The numbers that follow are not calculations or measurements: all are machine-learned estimates of what the specified method would give. Some random noise has been added.

The estimated DFT-HSE06 prediction for the binding energy (neutral defects, isolated defects minus complex) of titanium at an interstitial site neighboring tellurium substituting for oxygen (Tiᵢ–Te_O) in C-type scandium sesquioxide is 0.5 eV.
For reference, the estimated DFT-HSE06 binding energy (positive if they attract) (between neutral defects) for the Si_Zn–Sc_Zn center in ZnTe is 0.50 eV.
Estimated DFT-HSE06 puts the Eb for neutral pair from neutral constituents (positive if bound) for a Cl–Pd defect pair (Cl_{i}–Pd_{i}) in 4H-silicon carbide at 2.7 eV.
The entry for the N–Te complex (N(O)–Te(O)) in cubic Sc2O3 (Ia-3, no. 206) records the estimated DFT-HSE06 pairing energy for neutral defects (> 0 is attractive) as 1.44 eV.
At the estimated DFT-HSE06 level, the complex binding energy for neutral pair from neutral constituents (energy cost of separating the pair) for Bi on S's site next to interstitial H in 2H-MoS2 (P63/mmc) is 1.26 eV.
Checked the estimated DFT-HSE06 association energy for neutral defects (positive if bound) for a pair made of a Zn interstitial defect and substitutional Cl on the O site (Zn(i)–Cl(O)) in C-type Sc2O3 and got about -0.6 eV.
Estimated DFT-HSE06 puts the association energy for neutral defects (energy cost of separating the pair) for the molybdenum-nickel pair (Mo_i–Ni_In) in InP at 1.88 eV.
The entry for the aluminum-antimony pair (Al<sub>i</sub>–Sb<sub>Si</sub>) in zinc blende CSi records the estimated DFT-HSE06 complex binding energy for neutral defects (isolated defects minus complex) as about -0.41 eV.
Using estimated DFT-HSE06, we find that the E_bind (positive = bound) for neutral pair from neutral constituents for Pd on Si's site next to interstitial Zn in Si2N2O (Cmc21) is 6.8 eV.
In the case of the $\mathrm{Bi_{Se}}$–$\mathrm{H_{Se}}$ center in zincblende ZnSe, the association energy for neutral defects (> 0 is attractive) from estimated DFT-HSE06 is 1.43 eV.
The estimated DFT-HSE06 prediction for the binding energy Eb for neutral pair from neutral constituents (> 0 is attractive) of a vacancy of O next to interstitial B in InGaZnO4 (P2/m, an ordered alloy) is about 0.7 eV.
Q: What is the estimated DFT-HSE06 pairing energy (energy released on pairing) for neutral defects for Re on Ga's site next to interstitial F in zinc-blende GaSb (F-43m)? A: 1.5 eV.
